Estimated by a model fitted to DFT

K-terminated KMgF3(001) with a CoAl(110) overlayer by ML-r2SCAN+rVV10 (remark: this method failed a lab check: a work of adhesion's change between two substrates) => work of separation 0.3 J/m²
Pnma Cr3C2(001) deposited on Pnma Ni2Si(001) by ML-r2SCAN+rVV10 => work of separation 4.29 J/m²
P63/mmc Re(10-10) on P63/mmc Ti(10-10) by ML-r2SCAN+rVV10 => work of separation 5.34 J/m²
Pm-3m SrMg(111) deposited on Pbam Ca2SnO4(010) by ML-r2SCAN+rVV10 (remark: this method failed a lab check: work of separation) => work of separation 2.57 J/m²
Pm-3m ScAl3(100) deposited on Fd-3m Si(100) by ML-r2SCAN+rVV10 (remark: this method failed a lab check: work of separation) => work of separation 2.15 J/m²
Fm-3m ScB12(110) deposited on Pm-3m LaZn(110) by ML-r2SCAN+rVV10 => work of separation 3.58 J/m²
P6_3mc ZnO(0001)B deposited on Fm-3m HgF2(111) by ML-r2SCAN+rVV10 => work of separation 1.9 J/m²
Pa-3 RuS2(100) deposited on F-43m AlP(110) by ML-r2SCAN+rVV10 => work of separation 1.19 J/m²
Pnma Ir2Si(010) deposited on I4/m Ti5Te4(100) by ML-r2SCAN+rVV10 => work of separation 1.36 J/m²
R-3c LaCuO3(11-20) deposited on P6_3/mmc Ti2GaN(0001) by ML-r2SCAN+rVV10 => work of separation 7.46 J/m²
F-43m AlP(110) deposited on Pm-3m RbAu(110) by ML-r2SCAN+rVV10 => work of separation 0.87 J/m²
R-3m PtTe(0001) on Pm-3m LaB6(111) by ML-r2SCAN+rVV10 => work of separation 0.75 J/m²
Pmc2_1 AlInN2(100) [wurtzite (11-20)] deposited on I4_1/a BaWO4(001) by ML-r2SCAN+rVV10 => work of separation 1.8 J/m²
Pmmn TaNi3(001) deposited on P6_3mc AlN(10-10) by ML-r2SCAN+rVV10 (remark: this method failed a lab check: work of separation) => work of separation 2.67 J/m²
C2/m Nb2Se(100) deposited on Pnma Ca3AsN(100) by ML-r2SCAN+rVV10 (remark: this method failed a lab check: work of separation) => work of separation 1.13 J/m²
Pm-3m LuMg(100) on Pbcn V2C(110) by ML-r2SCAN+rVV10 => work of separation 3.76 J/m²